Surrogate-model predictions

According to estimated r2SCAN+rVV10, Mo(100) [Im-3m] with a Mo3Te4(10-11) [R-3] overlayer has a work of separation of 2.76 J/m². According to estimated r2SCAN+rVV10, Si(111) [Fd-3m] with a BeTe(110) [F-43m] overlayer has a work of separation of 1.19 J/m². At the estimated r2SCAN+rVV10 level, Ca3GeO(121) [Imma] with a NbSi2(10-10) [P6222] overlayer (remark: this method failed a lab check: work of separation) shows a work of separation of 2.07 J/m². At the estimated r2SCAN+rVV10 level, Ge2Sb2Te5(0001) [P-3m1] with a ThCl4(100) [I41/amd] overlayer shows a work of separation of 0.17 J/m². According to estimated r2SCAN+rVV10, SrBiO3(010) [P21/c] with a ZnRh2O4(110) [Fd-3m] overlayer has a work of separation of 2.35 J/m². According to estimated r2SCAN+rVV10, HoTe(100) [Fm-3m] with a LaSb(100) [Fm-3m] overlayer has a work of separation of 0.82 J/m². According to estimated r2SCAN+rVV10, P-3m1 Ho2O2Se(0001) on P3121 GaAsO4(0001) has a work of separation of 1.53 J/m². At the estimated r2SCAN+rVV10 level, Imm2 Cu2SnTe3(101) on P-62m Pt2Ge(10-10) shows a work of separation of 1.81 J/m². At the estimated r2SCAN+rVV10 level, HfB2(11-20) [P6/mmm] with a PdGa(100) [P213] overlayer shows a work of separation of 2.98 J/m². According to estimated r2SCAN+rVV10, Sr2NI(11-20) [R-3m] with a Pd(110) [Fm-3m] overlayer (remark: this method failed a lab check: work of separation) has a work of separation of 1.86 J/m². According to estimated r2SCAN+rVV10, Nb3Si2(100) [P4/mbm] with an YSi(001) [Cmcm] overlayer has a work of separation of 2.52 J/m². At the estimated r2SCAN+rVV10 level, ScCl3(0001) [R-3] with a Ni2In3(10-10) [P-3m1] overlayer (remark: this method failed a lab check: work of separation) shows a work of separation of 0.3 J/m².